Task: estimate the ML-r2SCAN result for the (100) surface of K2Mg2Ge8O19 (C2) (from the bulk band edges).
Answer: ionization energy 7.5 eV

Task: estimate the ML-r2SCAN result for Sr4Ti5Be2In6Os (Imma).
Answer: free-carrier plasma frequency 1.5 eV

Task: estimate the ML-HSE06 result for amorphous As43Sb18Se39 (remark: a learned potential made the glass).
Answer: estimated bandgap energy with band tails omitted 1.8 eV

Q: What does ML-r2SCAN with hybrid band edges, after melting in r2SCAN give for a SiGe channel with an amorphous Be0.8Al0.2O1.1 dielectric (remark: this method failed a lab check)?
A: The electron injection barrier is 3.1 eV.

Task: estimate the ML-r2SCAN result for a crystalline Ag3Pt gate electrode on amorphous Al2O3 (remark: a learned potential made the glass; this method failed a lab check).
Answer: gate electrode EWF 4.8 eV

Q: What does ML-r2SCAN give for a dilute Ru solute in cubic W (Pm-3n, no. 223)?
A: The ΔH_sol (elemental solute reference) is 0.1 eV.

Q: What does ML-r2SCAN give for SrLa2O4 (P2/m) (at 300 K)?
A: The lattice thermal conductivity without isotope scattering is 4 W m⁻¹ K⁻¹.

Task: estimate the ML-r2SCAN+rVV10 result for Fr2PtCl6 (P21/c).
Answer: effective mass (holes) 6 m₀

Task: estimate the ML-r2SCAN+U and HSE06 result for triclinic Li6Ni2O7 (P-1, no. 2).
Answer: ε∞ 5.2

Task: estimate the ML-HSE06 + spin-orbit coupling result for the InAs–In0.75Ga0.25As0.875Sb0.125 heterointerface (substrate: In0.625Al0.375As(001)) (remark: this method failed a lab check).
Answer: electron barrier from the first layer into the second layer 0.1 eV

Task: estimate the ML-r2SCAN+rVV10 result for F-43m NiMnSb(111) on F-43m ZnSe(100) (remark: this method failed a lab check).
Answer: ideal work of separation (W_sep) 1.6 J m⁻²

Q: What does ML-r2SCAN give for the (11-24) surface of LiAgZrF6 (P-31c)?
A: The ionization energy is 6.8 eV.

Q: What does ML-r2SCAN+rVV10 give for orthorhombic Ga3Se4 (Pnnm, no. 58)?
A: The conduction-band effective mass is 0.4 m₀.

Task: estimate the ML-r2SCAN+rVV10 with HSE06 band edges result for the orthorhombic SrCaSn(100)/monoclinic ZnSiO3(100) heterojunction.
Answer: hole barrier from the film into the substrate 4.6 eV

Q: What does ML-r2SCAN give for monoclinic AgCaCl4Cu (Cm, no. 8)?
A: The bulk modulus B is 25 GPa.

Q: What does ML-r2SCAN+rVV10 give for triclinic As9Ba3In14Li7Te14 (P-1, no. 2)?
A: The bulk modulus B is 34 GPa.